Values estimated by a neural network (not first-principles results)

With ML-r2SCAN+rVV10, we obtain for Si₀.₈₁Ti₀.₁₉OxNy glass (N/(N+O) = 0.46) (remark: a learned potential made the glass) a mean bond length of 1.763 Å.